compound & symmetry & case & method & remark & result \\
\hline
AlGaAs₂ (100) [zincblende (110)]/Sr₃Ti₂O₇ (001) junction & - & - & ML-r²SCAN+rVV10 with HSE06 band edges & - & Ev(film) - Ev(substrate) 2.9 eV \\
GaAlO₃ (gallium aluminum oxide) & Pna2₁ & Mg dopant on a Ga site (MgGa) & ML-r²SCAN with HSE06 band edges & further charges may be stable & (0/-1) thermodynamic transition level above the valence band edge 1.8 eV \\